- Na<sub>3</sub>As(0001)/GaP(100) interface, lattice match 2: ML-r2SCAN+rVV10 (remark: this method failed a lab check) work per unit area to separate the interface into two free surfaces 1.01 J m⁻²
- Y3Sn2Al7 (Amm2): ML-r²SCAN unscreened plasma frequency 3.70 eV
- YH2 on InAlAs2(001): ML-r²SCAN interfacial energy γ -0.45 J m⁻²
- MgSnAsP (Cc): ML-r²SCAN (remark: without LO-TO splitting) highest Γ-point phonon frequency 347 cm⁻¹
- BaMg<sub>13</sub>Ru<sub>10</sub>Pb<sub>11</sub> (10-12) (P3m1): ML-r²SCAN workfunction 3.76 eV
- Os (I-43m), dilute Ru solute: ML-r²SCAN solution enthalpy referenced to the pure solute element 0.14 eV
- Zn<sub>2</sub>TiO<sub>4</sub> (C2/m), vacant oxygen site: ML-HSE (remark: further charges may be stable) trap level E<sub>t</sub> − E<sub>v</sub> (0/-1) 3.47 eV
- SrPt<sub>2</sub>S<sub>3</sub> (P4<sub>1</sub>2<sub>1</sub>2): ML-r2SCANh static relative permittivity 14.1